# Estimates from a network trained on simulations for real and hypothetical materials (not calculations)

With ML-r2SCAN, we obtain for RbTa8C4Se8 [#156] a modulus of elasticity of 67 GPa.
With ML-r2SCAN, we obtain for FeNiSb [#26] a modulus of elasticity of 114 GPa.
Calculations on CdZn(TeO4)2 [#148] with ML-r2SCAN yield a modulus of elasticity of 102 GPa.
With ML-r2SCAN, we obtain for Na2Hf2Sb2O [#139] a modulus of elasticity of 71 GPa.
Calculations on MnCo8NiRh8 [#15] with ML-r2SCAN yield a modulus of elasticity of 237 GPa.
Calculations on YMg2ScO7 [#91] with ML-r²SCAN+U yield a modulus of elasticity of 169 GPa.
Calculations on Y6Zn2O6Te2Se3 [#44] with ML-r2SCAN yield a modulus of elasticity of 109 GPa.
With ML-r2SCAN, we obtain for Zr4MoC5 [#2] a modulus of elasticity of 430 GPa.